Estimates for ideal, clean interfaces

ML-predicted r²SCAN+rVV10 predicts that Pmmn Cu3Al(021) on Fm-3m Co2FeAl(111) has a W_sep of 3.9 J m⁻².
ML-predicted r²SCAN+rVV10 gives orthorhombic Cu2SnTe3 (010) grown on cubic TmNiSb (110) (remark: this method failed a lab check: work of separation) a W_sep of 1.6 J m⁻².
ML-predicted r²SCAN+rVV10 predicts that cubic Cu (110) grown on orthorhombic ThSe2 (100) (remark: this method failed a lab check: work of separation) has a W_sep of 1.03 J m⁻².
ML-predicted r²SCAN+rVV10 predicts that hexagonal Ti2AlC (0001) grown on hexagonal MnTe (10-12) (remark: this method failed a lab check: work of separation) has a W_sep of 2.49 J m⁻².
ML-predicted r²SCAN+rVV10 predicts that hexagonal Ti2GaN (0001) grown on hexagonal TaGe2 (0001) has a W_sep of 5.46 J m⁻².
ML-predicted r²SCAN+rVV10 predicts that I4/mmm In(110) on Pnma SrH2(011) (remark: this method failed a lab check: work of separation) has a W_sep of 0.7 J m⁻².
ML-predicted r²SCAN+rVV10 predicts that cubic VH2 (111) grown on hexagonal Ti (10-11) has a W_sep of 3.96 J m⁻².
ML-predicted r²SCAN+rVV10 predicts that tetragonal SmSF (001) grown on tetragonal ZnGa2Se4 (100) has a W_sep of 0.35 J m⁻².
ML-predicted r²SCAN+rVV10 predicts that tetragonal Mo2N (001) grown on orthorhombic Cu3Ge (001) has a W_sep of 2.63 J m⁻².
ML-predicted r²SCAN+rVV10 gives orthorhombic NiGe (101) grown on cubic SrF2 (111) (remark: this method failed a lab check: work of separation) a W_sep of 0.36 J m⁻².
ML-predicted r²SCAN+rVV10 predicts that Fm-3m Co(110) on Im-3m Li(111) has a W_sep of 2.48 J m⁻².
ML-predicted r²SCAN+rVV10 predicts that cubic RuAl (111) grown on trigonal MgBe2N2 (0001) (remark: this method failed a lab check: work of separation) has a W_sep of 1.87 J m⁻².
ML-predicted r²SCAN+rVV10 gives tetragonal NbIr (100) grown on tetragonal MgF2 (100) (remark: this method failed a lab check: work of separation) a W_sep of 0.75 J m⁻².
ML-predicted r²SCAN+rVV10 predicts that cubic Al (110) grown on cubic TiRe (110) has a W_sep of 4.32 J m⁻².
ML-predicted r²SCAN+rVV10 gives tetragonal TaO2 (101) grown on orthorhombic PtO2 (010) (remark: this method failed a lab check: work of separation) a W_sep of 3.92 J m⁻².
ML-predicted r²SCAN+rVV10 predicts that P4mm PbTiO3(100) on P3121 Se(10-10) has a W_sep of 0.41 J m⁻².
ML-predicted r²SCAN+rVV10 predicts that tetragonal Ti5Se4 (100) grown on monoclinic V2O5 (001) (remark: this method failed a lab check: work of separation) has a W_sep of 1.66 J m⁻².
ML-predicted r²SCAN+rVV10 gives cubic PmPo (100) grown on hexagonal NbN (10-12) a W_sep of 2.29 J m⁻².
ML-predicted r²SCAN+rVV10 predicts that hexagonal La (0001) grown on cubic NaH (100) (remark: this method failed a lab check: work of separation) has a W_sep of 0.73 J m⁻².
ML-predicted r²SCAN+rVV10 gives the interface between TiN (001) and Sc-terminated ScB2 (11−21) (remark: this method has passed no lab check, and failed one on pairs that react) a W_sep of 1.35 J m⁻².
ML-predicted r²SCAN+rVV10 predicts that cubic YRh2 (110) grown on cubic Cs2SnCl6 (110) (remark: this method failed a lab check: work of separation) has a W_sep of 1.52 J m⁻².
ML-predicted r²SCAN+rVV10 gives hexagonal FeSn (20-21) grown on W (110) [Im-3m] a W_sep of 3.4 J m⁻².
ML-predicted r²SCAN+rVV10 predicts that Pm-3m LaMg(100) on P42/mnm TaO2(110) has a W_sep of 2.34 J m⁻².
ML-predicted r²SCAN+rVV10 gives I4/mcm Ta2B(211) on P63/mmc Nb2GaC(0001) a W_sep of 5.38 J m⁻².
ML-predicted r²SCAN+rVV10 gives tetragonal Mo2B (001) grown on tetragonal BaTiO3 (100) (remark: this method failed a lab check: work of separation) a W_sep of 3.46 J m⁻².
ML-predicted r²SCAN+rVV10 gives hexagonal Tl (10-11) grown on cubic GaSb (110) (remark: this method failed a lab check: work of separation) a W_sep of 0.61 J m⁻².
ML-predicted r²SCAN+rVV10 predicts that monoclinic YTaO4 (010) grown on monoclinic HfSe3 (10-1) has a W_sep of 0.67 J m⁻².
ML-predicted r²SCAN+rVV10 predicts that cubic ThRh3 (100) grown on cubic TmNiSb (100) (remark: this method failed a lab check: work of separation) has a W_sep of 3.55 J m⁻².
ML-predicted r²SCAN+rVV10 predicts that hexagonal ScB2 (10-11) grown on cubic Co2FeAl (110) has a W_sep of 3.77 J m⁻².
ML-predicted r²SCAN+rVV10 predicts that Fm-3m Cu(111) on P-3m1 Cs2PtC2(10-10) (remark: this method failed a lab check: work of separation) has a W_sep of 0.59 J m⁻².
ML-predicted r²SCAN+rVV10 predicts that Pb(111) on InTaO4(010) (wolframite structure) (remark: this method failed a lab check: a work of adhesion's change between two substrates) has a W_sep of 0.67 J m⁻².
ML-predicted r²SCAN+rVV10 gives orthorhombic BaI2 (001) grown on monoclinic MgMoO4 (110) a W_sep of 0.29 J m⁻².